Predictions of a model fitted to DFT (not simulated directly).

ML-r2SCAN run on B4 Hf2 O12 Pb1 Sr1 (space group R32) finished: r2SCAN-BTE orientationally averaged lattice thermal conductivity at 300 K in the isotopically pure limit = 2.01 W/m·K
ML-r2SCAN+rVV10 run on La2 Te3 (space group R-3m), at T = 300 K finished: lattice thermal conductivity κ_pure of isotopically pure material = 2.44 W/m·K